Estimates from a network trained on simulations for real and hypothetical materials.

| Compound | Symmetry | Method | Predicted energy band gap [eV] |
|---|---|---|---|
| monoclinic In3Te2Se4 | Cm | ML-G0W0 with spin-orbit coupling | 0.94 |